Surrogate-model predictions

Q: What does ML-estimated r2SCAN+rVV10 give for orthorhombic PtGe2(110)/zinc-blende ZnTe(100) (remark: this method failed a lab check: work of separation)?
A: The work of separation (WoS) is 0.66 J/m².

Q: What does ML-estimated r2SCAN+rVV10 give for La(111) on HfO2(111) (baddeleyite type) (remark: this method failed a lab check: a work of adhesion's change between two substrates)?
A: The interfacial cleavage energy is 1.67 J/m².

Task: estimate the ML-estimated r2SCAN+rVV10 result for Na(110) on rock salt-type NaCl(110) (remark: this method failed a lab check: a work of adhesion's change between two substrates).
Answer: interfacial cleavage energy 0.33 J/m²

Task: estimate the ML-estimated r2SCAN+rVV10 result for orthorhombic Na2PtO2(001)/cubic ZrO2(110).
Answer: work of separation (WoS) 1.06 J/m²

Task: estimate the ML-estimated r2SCAN+rVV10 result for cubic CoO(100)/cubic Ag3PO4(100).
Answer: work of separation (WoS) 1.15 J/m²

Q: What does ML-estimated r2SCAN+rVV10 give for orthorhombic Pd3B(001)/D022 NbGa3(001)?
A: The work of separation (WoS) is 3.03 J/m².

Task: estimate the ML-estimated r2SCAN+rVV10 result for TiSi2(021) (Cmcm)/CsCl-type PrHg(110).
Answer: work of separation (WoS) 2.17 J/m²

Task: estimate the ML-estimated r2SCAN+rVV10 result for Fm-3m TbTe(100) on Fm-3m Pt(100).
Answer: work of separation (WoS) 3.18 J/m²